Properties predicted by machine learning:

Q: What does ML-r²SCAN give for Al2MgLa3 in Fmmm, no. 69?
A: The tensile modulus is 66 GPa.

Q: What does ML-r²SCAN give for Ru2Nb2Sc in I4/mmm, no. 139?
A: The tensile modulus is 171 GPa.

Q: What does ML-r²SCAN give for SnRh2Cu3 in P6/mmm?
A: The tensile modulus is 147 GPa.

Q: What does ML-r²SCAN give for RhTi3B4 in Pmmm, no. 47?
A: The tensile modulus is 420 GPa.